ML estimates for real and hypothetical materials (not first-principles results):

Calculations on Mg₂(VO₄)(OH)·3H₂O [P2₁/c] with ML-r2SCAN yield a shear modulus of 33 GPa.